Estimates, from a fitted model

Columns: ML-estimated formation energy [eV/at.]; ML-estimated average volume per atom [Å³]; ML-estimated characteristic Debye temperature [kelvin]; ML-estimated thermal conductivity [W/(m K)]; ML-estimated melting point [kelvins]
CaH4O6Se = -1.5, 10.9, 357, 1.37, 712
Ag3AsSe4 = -0.11, 25, 159, 0.371, 824
lithium dysprosium bromide (LiDyBr4) = -2.0, 29, 158, 0.73, 867
AsS5Sb = -0.17, 26, 198, 1.54, 632
FeNi2Sn = -0.19, 13.3, 275, 32.8, 1357
K2PdI4 = -1.1, 42, 119, 0.88, 711
lithium aluminum chloride (Li3AlCl6) (C2/c) = -2.0, 19.7, 309, 1.19, 652
Gd4SnPbS8 = -1.8, 23, 251, 0.74, 1587
Fe-Cu compound Fe3Cu2 = 0.08, 12.2, 368, 52, 1330
Li2As3 = -0.42, 19.5, 290, 2.20, 914
Rb2S7Te2 = -0.48, 29, 169, 0.80, 639
rubidium copper oxide (Rb8Cu5O10) = -1.2, 19.3, 227, 1.83, 1089
neodymium cobalt zinc oxide (NdCo0.9Zn0.1O2.985) = -2.6, 10.9, 445, 3.49, 1923
P2Se7Si = -0.24, 28, 163, 1.53, 664
Ge1.27Pt0.73 = -0.37, 17.3, 272, 17.1, 1107
dysprosium samarium oxide (DySmO3) = -3.8, 14.5, 399, 2.09, 2486
potassium mercury bromide (K3HgBr5) = -1.5, 34, 124, 0.54, 698
lanthanum molybdenum bromide (La2MoBr10) = -1.6, 31, 146, 0.65, 792
Na2PdF6 = -2.2, 13.0, 304, 2.05, 786
LaNi2Ge (Fm-3m) = -0.59, 18.0, 237, 11.4, 1466
calcium zirconium phosphide (CaZr4P6) = -1.4, 19.5, 418, 4.99, 2058
LiPrF4 (P-6) = -4.0, 12.6, 378, 3.68, 1153
gadolinium cobalt sulfide (Gd3Co5S12) = -1.2, 17.8, 349, 2.71, 1455
Br5Hg4P6Pd3 = -0.42, 24, 164, 1.21, 784